| compound | space group | functional | remark | highest Γ-point phonon frequency [cm⁻¹] |
|---|---|---|---|---|
| CoLaN₃ | #2 | ML-PBE0 | without LO-TO splitting | 1900 |
| Fe₉WCa | #194 | ML-r²SCAN | without LO-TO splitting | 346 |
| Ta₂Zn₄O₉ | #14 | ML-r²SCAN | without LO-TO splitting | 857 |
| Cr₃RbO₈ | #147 | ML-r²SCAN | without LO-TO splitting | 1039 |
| Ga₂Hf₅C₃ | #166 | ML-r²SCAN | without LO-TO splitting | 622 |
| SnNa₃At₇ | #8 | ML-r2SCAN+rVV10 | without LO-TO splitting | 182 |
| NaHf₂P₃O₁₂ | #43 | ML-r²SCAN | without LO-TO splitting | 1222 |
| NaTi7V7O24(SO4) | P1 | ML-r2SCANh | without LO-TO splitting | 953 |
| SrPd₂O₁₁S₂ | #2 | ML-r2SCAN+rVV10 | without LO-TO splitting | 1195 |
| NaK₃Rb₂Br₆ | #12 | ML-r2SCAN+rVV10 | without LO-TO splitting | 156 |
| Sn₂₀RhNi₂₁ | #221 | ML-r²SCAN | without LO-TO splitting | 212 |
| TaNaN₂ | #122 | ML-r²SCAN | without LO-TO splitting | 942 |
| MoInSr₂O₆ | #139 | ML-r2SCAN+U | without LO-TO splitting | 813 |
| SrNd2PtO5 | P4/mbm | ML-r²SCAN | without LO-TO splitting | 727 |
| Ga₂CaGeO₆ | #15 | ML-r²SCAN | without LO-TO splitting | 862 |
| Sn₉GaV₅La₇Na₇ | #216 | ML-r²SCAN | without LO-TO splitting | 227 |